# Learned estimates of DFT results (not calculations)

Compound; Case; Method; Solution enthalpy referenced to the pure solute element [eV]
face-centered cubic osmium; dilute Zr dopant; ML-r2SCAN; -0.5